Surrogate-model predictions for known or invented materials (not calculations):

With ML-r²SCAN, we obtain for ScCu4 (space group I4/m, No. 87) an elastic anisotropy (universal index) of 2.9. Calculations on PdAu4Cu3 (space group I4/mmm, No. 139) with ML-r²SCAN yield an elastic anisotropy (universal index) of 2.00. With ML-r²SCAN, we obtain for La4MgAl3Pd19 (space group Amm2) an elastic anisotropy (universal index) of 0.274. With ML-r²SCAN, we obtain for SrMg2In4Al (space group R-3m, No. 166) an elastic anisotropy (universal index) of 1.47. Calculations on Ca6Y2Zr6Cu3Rh3 (space group Cmmm, No. 65) with ML-r²SCAN yield an elastic anisotropy (universal index) of 0.35. With ML-r²SCAN, we obtain for LiBa3SbO6 (space group R-3c) an elastic anisotropy (universal index) of 0.38. Calculations on Ta3AgCo2Al3 (space group P-62m, No. 189) with ML-r²SCAN yield an elastic anisotropy (universal index) of 0.39. With ML-r²SCAN, we obtain for HfY2Ga (space group C2/c, No. 15) an elastic anisotropy (universal index) of 0.66. Calculations on Y4InZn3 (space group P4/mmm, No. 123) with ML-r²SCAN yield an elastic anisotropy (universal index) of 0.97. Calculations on Nd2CuInS5 (space group Pnma, No. 62) with ML-r²SCAN+rVV10 yield an elastic anisotropy (universal index) of 0.257. With ML-r²SCAN, we obtain for HoIrSn (space group P-62m, No. 189) an elastic anisotropy (universal index) of 0.83. With ML-r²SCAN+U, we obtain for MgNiAs2O7 (space group P-1) an elastic anisotropy (universal index) of 0.50. With ML-r²SCAN+rVV10, we obtain for Ca2Al3In4Ga3Bi4 (space group C2/m, No. 12) an elastic anisotropy (universal index) of 2.16. With ML-r²SCAN, we obtain for Ca2V15Fe2Ni4Rh (space group I4/mmm, No. 139) an elastic anisotropy (universal index) of 0.32. Calculations on BiNiSe (space group P213, No. 198) with ML-r²SCAN yield an elastic anisotropy (universal index) of 0.075. Calculations on Pt3CTe (space group Pm) with ML-r²SCAN+rVV10 yield an elastic anisotropy (universal index) of 3.4. With ML-r²SCAN, we obtain for CuAuIn2 (space group Amm2) an elastic anisotropy (universal index) of 1.44. With ML-r²SCAN, we obtain for MoPt2Ga (space group P4/mmm, No. 123) an elastic anisotropy (universal index) of 0.54. Calculations on Al3WO6(BO3) (space group Pm-3m) with ML-r²SCAN yield an elastic anisotropy (universal index) of 0.49. With ML-r²SCAN, we obtain for Nd9Cu4Ni8Pt12 (space group Fmm2, No. 42) an elastic anisotropy (universal index) of 0.183. Calculations on RaY2ZnO5 (space group I4/mcm, No. 140) with ML-r²SCAN yield an elastic anisotropy (universal index) of 0.119. Calculations on BaCuV2O7 (space group P21/c, No. 14) with ML-r²SCAN yield an elastic anisotropy (universal index) of 0.80. Calculations on Ir6Ga2P (space group P-62m, No. 189) with ML-r²SCAN yield an elastic anisotropy (universal index) of 0.43. With ML-r²SCAN, we obtain for Mn7Sn4 (space group R-3m, No. 166) an elastic anisotropy (universal index) of 0.201. With ML-r²SCAN, we obtain for PdCu12Au3 (space group P4/mmm) an elastic anisotropy (universal index) of 1.22. Calculations on Ti3OPt2 (space group P4/mmm, No. 123) with ML-r²SCAN yield an elastic anisotropy (universal index) of 0.49. With ML-r²SCAN+rVV10, we obtain for MgCd3Te4 (space group I-42m, No. 121) an elastic anisotropy (universal index) of 0.96. With ML-r²SCAN+rVV10, we obtain for MnNb2Se6 (space group C2/m, No. 12) an elastic anisotropy (universal index) of 3.3. Calculations on ZrPt2Nb3 (space group P6/mmm, No. 191) with ML-r²SCAN yield an elastic anisotropy (universal index) of 0.30. Calculations on CrAu6Zn (space group P4/mmm, No. 123) with ML-r²SCAN yield an elastic anisotropy (universal index) of 0.99. With ML-r²SCAN, we obtain for Y9Mn3Ge8C4 (space group P4/mbm, No. 127) an elastic anisotropy (universal index) of 0.196. With ML-r²SCAN, we obtain for TlPt3Zn2 (space group P6/mmm, No. 191) an elastic anisotropy (universal index) of 0.275.